Rough figures, taken from calculations and perturbed at random

{"compound": "monoclinic HZO", "space_group": "No. 7", "system": "N_O–La_Hf center, an ordered alloy", "method": "approximate HSE06", "remark": "La_Hf–N_O(+4) has rearranged away from the named sites; La_Hf–N_O(+4) may not be converged; the host may rearrange around N_O(+5); N_O(+5) may not be converged", "E_b ((La_Hf-N_O)⁺⁴ from La_Hf⁻¹ + N_O⁺⁵, positive means attraction) [eV]": 2}
{"compound": "silicon", "system": "Cu_i–Ga_Si center", "method": "approximate HSE06", "E_b (neutral defects, positive means attraction) [eV]": 1.66}
{"compound": "aluminum nitride", "system": "N_i–S_N center", "method": "approximate HSE06", "E_c − ε(+1/0) [eV]": 3.93}
{"compound": "hexagonal lanthanum oxide", "space_group": "No. 164", "system": "O_i–Ge_La center", "method": "approximate HSE06", "ε(+2/+1) − E_v [eV]": 1.31}
{"compound": "zinc-blende AlAs", "space_group": "F-43m", "system": "O on As's site next to a vacancy of As", "method": "approximate HSE06", "remark": "the host may rearrange around O_As–v_As(+1); the host may rearrange around O_As–v_As(0); O_As–v_As can rearrange into a lower defect", "ε(+1/0) − E_v [eV]": 0.44}
{"compound": "cubic BAs", "space_group": "F-43m", "system": "vacancy of As next to interstitial H", "method": "approximate HSE06", "remark": "v_As–H_i(0) can rearrange into a lower defect; v_As–H_i can rearrange into a lower defect", "ε(+1/0) − E_v [eV]": -0.43}
{"compound": "wurtzite GaN", "space_group": "P63mc", "system": "B on Ga's site next to In on Ga's site", "method": "approximate HSE06", "E_b (p-type limit, E_F = E_v, positive means attraction) [eV]": 0.36}
{"compound": "orthorhombic hafnium oxide", "space_group": "No. 29", "system": "Sr_Hf–N_O center", "method": "approximate HSE06", "E_b (neutral defects, positive means attraction) [eV]": 2.29}
{"compound": "gallium antimonide", "system": "Va_Sb–Zn_Ga center", "method": "approximate HSE06", "ε(+2/0) − E_v [eV]": 0.24}
{"compound": "gallium arsenide", "system": "Zn_Ga–Zn_Ga center", "method": "approximate HSE06", "E_b (neutral defects, positive means attraction) [eV]": -0.49}
{"compound": "tetragonal hafnium silicate", "space_group": "No. 141", "system": "migration of the Au interstitial, zircon-type, q = +1", "method": "approximate HSE06", "migration barrier height along [0 0 1] [eV]": 0.03}
{"compound": "zircon-type ZrSiO4", "system": "N_O–La_Zr center", "method": "approximate HSE06", "remark": "La_Zr–N_O(+3) may not be converged; the host may rearrange around La_Zr–N_O(+3); the host may rearrange around N_O(+4)", "E_b ((La_Zr-N_O)⁺³ from La_Zr⁻¹ + N_O⁺⁴, positive means attraction) [eV]": 1.6}
{"compound": "monoclinic IGZO", "space_group": "No. 10", "system": "Si_Ga–Al_Zn center, an ordered alloy", "method": "approximate HSE06", "E_b (E_F = E_v + E_g/2, positive means attraction) [eV]": -0.2}
{"compound": "cubic zinc sulfide", "space_group": "No. 216", "system": "migration of the Cl interstitial, zinc-blende, q = -1", "method": "approximate r2SCAN", "3D migration barrier [eV]": 0.05}
{"compound": "cubic carbon", "space_group": "No. 227", "system": "migration of the Au interstitial, diamond-cubic, q = -1", "method": "approximate r2SCAN", "3D migration barrier [eV]": 7.87}
{"compound": "rhombohedral alumina", "space_group": "No. 167", "system": "migration of the S interstitial, corundum, q = +2", "method": "approximate r2SCAN", "3D migration barrier [eV]": 2.54}